Approximate values from a learned model for possibly hypothetical materials.

formula, symmetry, theory, formation energy [eV/atom]
ScNiGe₂, No. 129, ML-GGA-PBEsol, -0.65